Output of a DFT surrogate for materials that may not exist (not first-principles results)

Cd0.3125Mg0.6875S0.1875Te0.8125/aluminum phosphide heterojunction on Cd0.3125Mg0.6875S0.1875Te0.8125(001) by ML-HSE06 + SOC (remark: this method failed a lab check) → hole barrier from the first layer into the second -0.37 eV
Al0.4375Ga0.5625As/In0.8125Al0.1875As0.75P0.25 heterojunction on GaAs(001) by ML-HSE06 + SOC (remark: this method failed a lab check) → hole barrier from the first layer into the second -0.28 eV
In0.0625Al0.9375As/In0.1875Al0.75Ga0.0625As0.8125Sb0.1875 heterojunction on InP(110) by ML-HSE06 + SOC (remark: this method failed a lab check) → hole barrier from the first layer into the second -0.24 eV
Cd0.5625Mg0.4375Se0.75Te0.25/Al0.6875Ga0.3125As0.5625Sb0.4375 on GaSb(001) by ML-HSE06 + SOC (remark: this method failed a lab check) → hole barrier from the first layer into the second -1.07 eV
zinc oxide/Al0.6875Ga0.3125N heterojunction on AlN(0001) by ML-HSE06 + SOC (remark: this method failed a lab check) → hole barrier from the first layer into the second 0.70 eV
zinc telluride/AlAs0.625Sb0.375 heterojunction on InP(001) by ML-HSE06 + SOC (remark: this method failed a lab check) → hole barrier from the first layer into the second 0.11 eV
gallium antimonide/Zn0.5Cd0.5Se heterojunction on AlAs0.25Sb0.75(001) by ML-HSE06 + SOC (remark: this method failed a lab check) → hole barrier from the first layer into the second 1.43 eV
In0.1875Al0.125Ga0.6875As/Cd0.6875Mg0.3125S heterojunction on Zn0.625Cd0.375Se(001) by ML-HSE06 + SOC (remark: this method failed a lab check) → hole barrier from the first layer into the second 1.67 eV
In0.875Ga0.125As/In0.4375Al0.5625As0.5P0.5 heterojunction on AlAs0.25P0.75(001) by ML-HSE06 + SOC (remark: this method failed a lab check) → hole barrier from the first layer into the second 0.77 eV
Zn0.3125Mg0.6875Te/In0.75Al0.25As0.75Sb0.25 heterojunction on In0.0625Al0.9375Sb(001) by ML-HSE06 + SOC (remark: this method failed a lab check) → hole barrier from the first layer into the second -0.74 eV
In0.875Ga0.125P/gallium antimonide heterojunction on Zn0.0625Cd0.9375Te(110) by ML-HSE06 + SOC (remark: this method failed a lab check) → hole barrier from the first layer into the second -0.65 eV
InP0.5625Sb0.4375/In0.25Al0.375Ga0.375Sb heterojunction on GaSb(001) by ML-HSE06 + SOC (remark: this method failed a lab check) → hole barrier from the first layer into the second -0.31 eV
In0.1875Al0.75Ga0.0625As0.1875P0.8125/aluminum arsenide heterojunction on GaAs(001) by ML-HSE06 + SOC (remark: this method failed a lab check) → hole barrier from the first layer into the second -0.18 eV
In0.75Al0.25P/In0.3125Al0.25Ga0.4375As heterojunction on GaAs(110) by ML-HSE06 + SOC (remark: this method failed a lab check) → hole barrier from the first layer into the second -0.50 eV
GaAs0.625Sb0.375/AlP0.625Sb0.375 heterojunction on ZnSe(001) by ML-HSE06 + SOC (remark: this method failed a lab check) → hole barrier from the first layer into the second 0.60 eV
zinc selenide/Al0.25Ga0.75Sb heterojunction on GaAs(001) by ML-HSE06 + SOC (remark: this method failed a lab check) → hole barrier from the first layer into the second -1.94 eV